Rough figures, taken from calculations and perturbed at random

approximate DFT-HSE06 run on 4H-CSi, defect pair of phosphorus replacing silicon and vanadium replacing silicon finished: (+1/+2) CTL above the VBM = 0.44 eV